These notes report only estimates from a machine-learned model of what the named methods would give, not calculations or measurements. Some random noise has been added.

For a single Au interstitial held at a vacant site bordered by two Bi in substitutional positions in silicon (remark: all defects neutral), ML-HSE06 gives the binding energy of the added interstitial as about 3.3 eV.
At the ML-r2SCAN level, the dopant segregation energy (best interface site relative to the semiconductor interior, negative if the interface is preferred) for IrO2 on Ge(001) with Al at a site normally held by Ge at the interface (remark: an idealized interface) is -3.02 eV.
For a system consisting of Ni(001) on baddeleyite-type ZrO2(-111) with 4.5e14 C atoms per square centimetre between them (remark: not checked against measurements), the ML-r2SCAN work of separation (relaxed, with the impurity staying on whichever surface gives the lower energy) is about 0.55 J/m².
For reference, the ML-r2SCAN work of separation (relaxed, with the impurity staying on whichever surface gives the lower energy) for CuAu(101) on rock salt-type NaF(001) with 2.4 C atoms per square nanometre where the two meet (remark: not checked against measurements) is 0.20 J/m².
The ML-HSE06 prediction for the pair stabilization energy (energy saved by combining two neutral defects into a neutral complex) of a single O vacancy and Bi substituting for Hf side by side in polar orthorhombic HfO2 is 2.7 eV.
